Output of a DFT surrogate (not simulated directly):

When the (130) surface plane of orthorhombic Gd2Hf3InN3 [Cmcm] is calculated with ML-r2SCAN, the surface formation energy is 1.5 J/m^2.
When CsSr2BiO5 [Immm] is calculated with ML-r2SCAN, the K0 is 81 GPa.
We ran ML-r²SCAN, quasi-harmonic to first order on cubic CrCs2F6Rb [Fm-3m] and found that its r2SCAN-calculated average linear thermal expansivity at T = 300 K is 26 ×10⁻⁶ K⁻¹.
We ran ML-r2SCAN on the HfV/hafnium oxide interface (remark: a learned potential made the glass) and found that its unrelaxed work of separation is 3.9 J/m^2.